Machine-learning estimates, not calculations

formula, space group, case, theory, migration barrier [eV]
MgO, Fm-3m, "interstitial niobium (Nb_{i}) diffusion, rock-salt, 2+ charge state", ML-HSE06, 1.49
LiO3Ta, R3c, "interstitial argon (Ar_{i}) diffusion, rhombohedral, neutral charge state", surrogate HSE06, 0.92
O2Si, P3221, "interstitial carbon (C_{i}) diffusion, α-quartz, 2- charge state", surrogate r²SCAN, 2.04
FOY, R-3m, "interstitial zirconium (Zr_{i}) diffusion, rhombohedral, 2+ charge state", estimated r²SCAN, 1.82
Si, Fd-3m, "sodium–vacancy pair moving on the silicon sublattice, diamond-cubic, 1+ charge state", ML-estimated r²SCAN, 1.86
NiSi, Pnma, "copper–vacancy pair moving on the silicon sublattice, orthorhombic", ML-predicted r²SCAN, 1.62
OZn, P63mc, "interstitial indium (In_{i}) diffusion, wurtzite, 1+ charge state", estimated HSE06, 0.68
GeO2, P42/mnm, "interstitial indium (In_{i}) diffusion, rutile, 3+ charge state", ML-predicted r²SCAN, 0.58